Machine-learning estimates, not calculations

- wurtzite BeO (space group P63mc), nearest-neighbor pair of a N_i interstitial and Te at an O site: ML-HSE06 energy released by the reaction Te_O(0) + N_i(+1) → Te_O–N_i(+1) 1.86 eV
- monoclinic HfO2 (space group P21/c), nearest-neighbour pair of the Cu_i defect and the W_Hf substitutional defect: ML-estimated HSE06 (remark: shallow levels aren't counted) position of the +4/+3 level above the VBM 1.73 eV
- rhombohedral LaAlO3, Au interstitial with charge +1: ML-predicted r2SCAN long-range migration barrier 1.13 eV
- zinc-blende BAs, Si interstitial in the 0 charge state: ML-predicted HSE06 migration barrier 1.18 eV
- hexagonal GeO2, Hf on Ge's site next to S on O's site: ML-estimated HSE06 binding energy (Fermi level at the host's own trapped hole's level) 1.46 eV
- β-Ga2O3 (space group C2/m), first-neighbour pair formed by the S-on-O substitution and Mo at a site normally held by Ga: ML-predicted HSE06 binding energy (attraction positive) for Mo_Ga(+3) + S_O(0) → Mo_Ga–S_O(+3) -0.1 eV
- cubic BN, Nb in interstitial configuration with charge +3: ML-HSE06 activation energy for migration 2.11 eV
- InGaZnO4 (space group P2/m), complex of substitutional Al on the Ga sublattice and Nb replacing a Zn atom, an ordered alloy: surrogate HSE06 charge-conserving binding energy for Al_Ga(0) + Nb_Zn(+2) → Al_Ga–Nb_Zn(+2) 0.04 eV
- ZrSiO4, interstitial Hf atoms carrying total charge +4, zircon-type: ML-predicted HSE06 hopping barrier for long-range diffusion 1.18 eV
- β-Si3N4 (space group P63/m), nearest-neighbour configuration of Sc substituting for Si and Sn at a site normally held by Si: surrogate HSE06 defect-pair binding energy for Sc_Si(-1) + Sn_Si(0) → Sc_Si–Sn_Si(-1) -0.12 eV
- ZnSe (space group F-43m), interstitially diffusing W [+2], zinc-blende: ML-estimated r2SCAN rate-limiting migration barrier 0.86 eV
- ZnTe, interstitial H atoms in charge state +1, zinc-blende: ML-r2SCAN rate-limiting migration barrier 0.49 eV
- α-Al2O3, nearest-neighbour pair of the Zr-on-Al substitution and W at a site normally held by Al: estimated HSE06 binding energy (positive if they attract) (W_Al(+3) + Zr_Al(+1) → W_Al–Zr_Al(+4)) -1.2 eV
- silicon, interstitial C next to interstitial Na: surrogate HSE06 (remark: shallow levels aren't counted) +1/0 level relative to the VBM 0.59 eV
- rock-salt MgO, F substituting for O paired with an O vacancy: ML-predicted HSE06 binding energy for all-neutral constituents 0.16 eV
- wurtzite GaN (space group P63mc), one Li atom in an interstitial position with the K interstitial as its nearest neighbour: ML-HSE06 binding energy (positive if they attract) (Fermi level at the conduction band's bottom) -0.28 eV
- diamond, antimony in place of one carbon atom next to interstitial iron: ML-HSE06 (remark: shallow levels aren't counted) +2/+1 level, VBM-referenced 2.36 eV
- 4H-SiC, interstitial Mg atoms in the +2 charge state: ML-estimated r2SCAN migration barrier 2.41 eV
- ZnO (space group P63mc), P migration by the interstitial mechanism, wurtzite, charge +1: ML-HSE06 migration barrier 1.23 eV
- cubic Y2O3 (space group Ia-3), S_O substitutional defect and Hf occupying one Y site on neighbouring sites: ML-HSE06 binding energy (attraction positive) for Hf_Y(+1) + S_O(+2) → Hf_Y–S_O(+3) -0.28 eV
- wurtzite AlN, Ca_Al-P_Al pair: surrogate HSE06 (remark: shallow levels aren't counted) transition level above valence band (+1/-1) 4.39 eV
- CaF2 (space group Fm-3m), C_i defect immediately neighbouring the As_F substitutional defect: ML-estimated HSE06 binding energy of the pair in charge state +6 -1.1 eV
- bixbyite In2O3, Al_In-Be_In complex: ML-estimated HSE06 association energy for Al_In(+1) + Be_In(+1) → Al_In–Be_In(+2) 0.36 eV
- HfZrO4 (space group Pc), I on O's site next to interstitial C, an ordered alloy: ML-predicted HSE06 fixed-charge binding energy for I_O(+1) + C_i(0) → I_O–C_i(+1) 0.52 eV
- Sc2O3 (space group Ia-3), interstitial Ni in the +1 charge state, bixbyite: estimated HSE06 migration barrier 1.02 eV
- zinc-blende CdTe, F on Te's site next to Si on Cd's site: estimated HSE06 (remark: shallow levels aren't counted) (+1/-1) level measured from the valence band maximum 1.45 eV
- In0.5Ga0.5As, with In and Ga in alternate (001) planes (the real alloy is mostly random), Cd substituting for In next to substitutional La on the In sublattice: ML-predicted HSE06 energy released by the reaction Cd_In(-1) + La_In(0) + h⁺ → Cd_In–La_In(0) 0.06 eV
- α-quartz SiO2, C on O's site next to interstitial O: ML-predicted HSE06 (remark: shallow levels aren't counted) +2/+1 level, VBM-referenced 1.81 eV
- tetragonal SrTiO3, complex of one Mg atom in place of a host Ti atom and interstitial Be at nearest-neighbour separation: ML-estimated HSE06 binding energy for all-neutral constituents 5.7 eV
- cuprite Cu2O (space group Pn-3m, No. 224), interstitial vanadium diffusion, +2 charge state: ML-predicted DFT-r2SCAN migration barrier 0.8 eV
- sinoite (Si2N2O), complex of O on the N sublattice and the Te-on-N substitution at nearest-neighbour separation: surrogate HSE06 binding energy of the neutral pair 2.63 eV
- α-Ge, interstitial Fe next to an extra, interstitial Li atom: estimated HSE06 energy released by the reaction Fe_i(0) + Li_i(+1) → Fe_i–Li_i(+1) 0.19 eV